According to ML-r2SCAN, the (001) face of CdAg2GeS4 (I-42m, #121) (from the bulk band edges) has a valence band maximum below the vacuum level of 5.3 eV. At the ML-HSE06 level, the (10-10) face of Bi3ZrLaSb10O24 (P-31c, #163) (from the bulk band edges) shows a valence band maximum below the vacuum level of 5.9 eV. According to ML-HSE06, the (110) surface of LiAlSi (F-43m) (from the bulk band edges) has a valence band maximum below the vacuum level of 4.0 eV. According to ML-HSE06, the (10-1) face of C17H17N3Zn (C2/c, #15) (from the bulk band edges) has a valence band maximum below the vacuum level of 6.0 eV. At the ML-r2SCAN+rVV10 level, the (010) face of Cu2BiSbS4 (Pmc21, #26) (from the bulk band edges) shows a valence band maximum below the vacuum level of 5.1 eV. At the ML-r2SCAN+rVV10 level, the (1-10) face of PdAgBr3 (P-1, #2) (from the bulk band edges) shows a valence band maximum below the vacuum level of 6.3 eV. At the ML-HSE06 level, the (010) face of HfInAuO5 (C2/m, #12) (from the bulk band edges) shows a valence band maximum below the vacuum level of 7.5 eV. At the ML-r2SCAN level, the (10-14) face of ScCuS2 (P63mc, #186) (from the bulk band edges) shows a valence band maximum below the vacuum level of 5.1 eV.